- P-43m Cu3TaSe4(110) on Fd-3m Si(111): ML-r2SCAN+rVV10 with HSE06 band edges VBO (Cu₃TaSe₄ − Si) -0.8 eV
- IrGe in contact with GaAs(001): ML-r²SCAN interface energy E_int 1.0 J/m^2